Formula & Space group & Case & Method & Result \\
\hline
La2Ti2O5S2 & I4/mmm & at 300 K & ML-r2SCAN & κ$_L$ (isotopically pure) 5.6 W m-1 K-1 \\
rhombohedral Mo$_3$Li$_2$Se$_4$ & R$\bar{3}$ & temperature: 300 & ML-r2SCAN & r2SCAN-BTE orientationally averaged lattice thermal conductivity at room temperature in the isotopically pure limit 2.38 W m-1 K-1 \\
SrGa2N2 & Cmc21 & at 300 K & ML-r2SCAN & κ$_L$ (isotopically pure) 12.1 W m-1 K-1 \\
orthorhombic MgGe$_2$Te$_3$ & P2$_1$2$_1$2 & - & ML-r2SCAN+rVV10 & r2SCAN-BTE orientationally averaged lattice thermal conductivity at room temperature in the isotopically pure limit 1.09 W m-1 K-1 \\
triclinic Bi$_2$SeS$_2$ & P1 & - & ML-r2SCAN & r2SCAN-BTE orientationally averaged lattice thermal conductivity at room temperature in the isotopically pure limit 1.00 W m-1 K-1 \\
hexagonal ScTlSe$_2$ & P6$_3$/mmc & temperature: 300 & ML-r2SCAN & r2SCAN-BTE orientationally averaged lattice thermal conductivity at room temperature in the isotopically pure limit 1.52 W m-1 K-1 \\
triclinic ZnCl$_2$·3H$_2$O & P$\bar{1}$ & at 300 kelvin & ML-r2SCAN+rVV10 & κ$_L$ (isotopically pure) 1.60 W m-1 K-1 \\
triclinic Fe$_4$Na$_3$O$_8$ & P$\bar{1}$ & at 300 kelvin & ML-r2SCAN+U & κ$_L$ (isotopically pure) 4.1 W m-1 K-1 \\
orthorhombic Zn$_3$Cs$_2$Te$_4$ & Ibam & temperature: 300 & ML-r2SCAN & r2SCAN-BTE orientationally averaged lattice thermal conductivity at room temperature in the isotopically pure limit 0.80 W m-1 K-1 \\
cubic VSbS & P2$_1$3 & at 300 kelvin & ML-r2SCAN & κ$_L$ (isotopically pure) 8.6 W m-1 K-1 \\
NaCdAgO2 & Pnn2 & at 300 K & ML-r2SCAN & κ$_L$ (isotopically pure) 2.94 W m-1 K-1 \\
monoclinic VNiLa$_2$O$_6$ & P2$_1$/c & at 300 kelvin & ML-r2SCAN+U & κ$_L$ (isotopically pure) 4.0 W m-1 K-1 \\